Q: What does ML-r2SCAN+rVV10 with HSE06 band edges give for LiCl (100) [Fm-3m]/ZnWO4 (010) [P2/c]?
A: The valence band discontinuity ΔEv (positive if higher in LiCl) is 0.3 eV.

Q: What does ML-r2SCAN on a learned potential's paths give for V_{Pd} migration in BaPd5 (space group P6/mmm, no. 191) (path: the easiest)?
A: The migration energy ΔEm is 1.2 eV.